Machine-learning estimates, not calculations

compound	space group	case	method	remark	result
cubic BN	-	Hf on B's site next to Mg on B's site	ML-estimated HSE06	shallow levels aren't counted	-1/-2 thermodynamic level below the CBM 0.11 eV
fcc Al	-	Al-site Na with an adjacent Al vacancy	ML-predicted r2SCAN	-	migration barrier 1.15 eV
monoclinic HfO2	-	As_i with charge +5	estimated r2SCAN	-	migration enthalpy 2.86 eV
C-type Sc2O3	-	H at an interstitial site paired with La occupying one Sc site at nearest-neighbour distance	surrogate HSE06	-	binding energy of the -1 complex 0.27 eV
α-quartz SiO2	-	Zn at a site normally held by Si and a single O vacancy on neighbouring sites	surrogate HSE06	shallow levels aren't counted	location of ε(-1/-2) above the valence band edge 5.16 eV
InGaZnO4	P2/m	empty Zn lattice site with a single Co interstitial as its nearest neighbour, an ordered alloy	ML-predicted HSE06	-	complex binding energy with E_F at mid-gap 3.32 eV
rock-salt MgO	-	As-on-Mg substitution with the B-on-Mg substitution as its nearest neighbour	estimated HSE06	shallow levels aren't counted	+2/0 level, VBM-referenced 4.3 eV
litharge-type SnO	-	Al on Sn's site next to Be on Sn's site	ML-HSE06	shallow levels aren't counted	E(0/-1) − E_VBM 0.3 eV
Al2O3	C2/m	migration of interstitial Hf, θ-phase, charge +1	ML-r2SCAN	-	activation energy for migration 1.55 eV
zinc-blende GaAs	-	diffusing W interstitials [+2]	ML-r2SCAN	-	rate-limiting migration barrier 1.17 eV
diamond cubic Si	Fd-3m	Pd_Si-S_Si pair	ML-estimated HSE06	shallow levels aren't counted	transition level above valence band (+2/+1) 0.24 eV
wurtzite ZnO	P63mc	Fe occupying one Zn site in the first coordination shell of Cu on the Zn sublattice	ML-predicted HSE06	shallow levels aren't counted	transition level above valence band (+1/0) 1.79 eV
3C-SiC	F-43m	P on C's site next to interstitial Fe	surrogate HSE06	-	complex binding energy with E_F at the conduction band's bottom 0.12 eV
2H-WS2	P63/mmc	K interstitial and Cl substituting for S on neighbouring sites	estimated HSE06	shallow levels aren't counted	location of ε(+1/0) above the valence band edge 1.41 eV
LiTaO3	R3c	Fe_int^0, rhombohedral	surrogate r2SCAN	-	hopping barrier for long-range diffusion 0.75 eV
SiGe	F-43m	Pd migration by the interstitial mechanism, ordered zinc-blende, charge +1	ML-predicted HSE06	-	hopping barrier for long-range diffusion 0.34 eV
La2O3	-	Sn atom at an interstitial site, q = +2, hexagonal	estimated HSE06	-	rate-limiting migration barrier 1.35 eV
monoclinic ZrO2	-	Ba_Zr-Ga_Zr pair	estimated HSE06	shallow levels aren't counted	0/-1 transition level relative to the CBM (downward) 4.37 eV
C	Fd-3m	Y substituting for C and B occupying one C site side by side	ML-HSE06	shallow levels aren't counted	thermodynamic -1/-2 level above the valence band 5.1 eV
beta-Ga2O3	-	first-neighbour pair formed by substitutional Zn on the Ga site and Ta substituting for Ga	ML-HSE06	-	energy lowering upon pairing, Ta_Ga(+1) + Zn_Ga(-1) → Ta_Ga–Zn_Ga(0) 0.56 eV
sphalerite ZnTe	-	Be on Zn's site next to F on Te's site	ML-predicted HSE06	shallow levels aren't counted	E_C − ε(+1/-1) 0.68 eV
zinc-blende CdTe	-	Br(i)^-1	ML-r2SCAN	-	migration barrier 0.82 eV
rutile TiO2	-	indium on the titanium site next to a vacancy on the titanium site	surrogate HSE06	-	binding energy (positive if they attract) (In_Ti(-1) + v_Ti(-4) → In_Ti–v_Ti(-5)) -0.24 eV
zircon (ZrSiO4)	-	single Cu interstitial and a vacancy left by a missing O atom side by side	ML-estimated HSE06	-	reaction energy gain for v_O(0) + Cu_i(-1) → v_O–Cu_i(-1) 1.89 eV
Si2N2O	Cmc21	1NN complex of W at a site normally held by Si with the Cu_Si substitutional defect	ML-predicted HSE06	-	binding energy evaluated at the valence band's top 0.63 eV
zinc-blende GaP	-	Be atom at an interstitial site in the +2 charge state	ML-predicted r2SCAN	-	migration barrier 0.73 eV
rutile GeO2	P42/mnm	I_O-V_Ge complex	surrogate HSE06	shallow levels aren't counted	ε(+3/+2) − E_V 0.93 eV
fcc Au	-	S_Au–V_Au complex	ML-predicted r2SCAN	-	hopping barrier for long-range diffusion 0.33 eV
α-GaN	-	nearest-neighbor pair of interstitial Cl and Si at a Ga site	ML-HSE06	shallow levels aren't counted	transition level above valence band (+1/0) 2.13 eV
cubic In2O3	-	complex of a single C atom replacing In and N substituting for O at nearest-neighbour separation	surrogate HSE06	shallow levels aren't counted	transition level for +4/+3 relative to the VBM 1.24 eV
wurtzite AlN	-	interstitial Ni as a nearest neighbour of Sn at a site normally held by Al	estimated HSE06	-	neutral complex dissociation energy 0.67 eV
wurtzite BeO	-	P interstitial in charge state +5	surrogate r2SCAN	-	migration enthalpy 3.57 eV